Estimates, from a fitted model

Columns: ML-estimated energy gap [eV]; ML-estimated rigidity [GPa]; ML-estimated Debye temperature [K]; ML-estimated enthalpy of formation from the elements [eV/atom]
Cl₃HN₂O₂: 3.02 4.91 183 -0.09
AgO₂Pr: 3.29 27.0 250 -2.35
Pnma Ba₃GaPS₇: 3.18 19.3 240 -1.63
Nd2CBr2: 0.51 18.7 206 -1.51
Rb₂Sn₀.₈₉In₀.₂I₅.₈: 1.22 4.89 102 -1.02
GaO₃V: 1.72 85 552 -2.41
Bi₂MnS₄: 0.82 17.5 190 -0.54
ClTbTe: 1.76 22.6 203 -2.02
Ba6Ga2SnS11: 2.78 21.4 233 -1.83
Cs2PbI0.4Cl5.6: 2.96 6.3 126 -1.57
In8Ag2Hg6S19: 1.56 19.1 192 -0.51
SrLuInCuO5: 1.97 66 392 -2.50
Cd₀.₄Ca₀.₆O: 3.82 64 472 -2.50
Cr₂LaLiO₈: 2.53 26.0 355 -2.35
CoI₄Na: 2.49 5.8 116 -0.64
Zn0.39Cd0.61O: 2.86 40.9 346 -1.48